At room temperature the ML-estimated volume per atom of CNd2O7Si is approximately 12.33 Å³ per atom.

TmH3CSO7 (ML-estimated band gap: 8.22 eV)

CuC1.85Te0.15NCl3 [C2/c, No. 15] exhibits an ML-estimated bandgap of 2.44 electron volts.

Nominal ML-estimated T_m of As2Se: 740 K

The ML-estimated volume per atom shown by B2Co3Pr is 11.61 Å^3.

In what follows, the ML-estimated phonon thermal conductivity of ISeTb is taken as 1.76 W m⁻¹ K⁻¹.

The ML-estimated atomic volume of C6CoCuN6Rb2 is on the order of 16.78 Å³.

Datasheet — AgBS4Zr
ML-estimated optical dielectric constant ........ 4.35

The ML-estimated band gap exhibited by RbSbMn2O7 is 1.43 electronvolts.

Nominal ML-estimated Debye temperature θ_D of Pt0.3Rh0.7: 420 K

Typical ML-estimated bandgap of CeTe0.25Se0.75F: 1.44 eV

Specification: ML-estimated thermal conductivity of K2Mn3Si4P8, 4.4 W/(m K)